Calculated results with some random noise added

Q: What does approximate r2SCAN give for interstitial Ru, q = 0 in SiC (P63mc) (4H)?
A: The rate-limiting migration barrier (within the (0 0 1) plane) is 1.47 eV.

Q: What does approximate HSE06 give for a single O vacancy directly beside a single Si atom replacing Ga in beta-Ga2O3 (C2/m) (remark: Si_Ga–v_O(+3) has rearranged away from the named sites)?
A: The binding energy for E_F pinned at mid-gap is -0.44 eV.

Q: What does approximate HSE06 give for substitutional N on the O site and F substituting for O on neighbouring sites in InGaZnO4 (P2/m) (an ordered alloy)?
A: The +3/+1 transition level relative to the CBM (downward) is 2.75 eV.

Q: What does approximate HSE06 give for the Ta-on-Hf substitution directly beside the Sr_Hf substitutional defect in polar orthorhombic HfO2?
A: The transition level above valence band (-1/-2) is 4.79 eV.